Estimates, from a fitted model

Table. ML-estimated Debye temperature [K].
CsPrHgS₃ is 177
hexagonal YAl₂Ru₃ (P6₃/m) is 366
KNdO₄ is 317
Ru₀.₇Pd₀.₃ is 456
tetragonal RbSrBi (P4/nmm) is 145
TaIrTe₅ is 171
GdMgPd₄ is 261
LaSr₀.₅₃Ba₀.₄₇NiO₄ is 370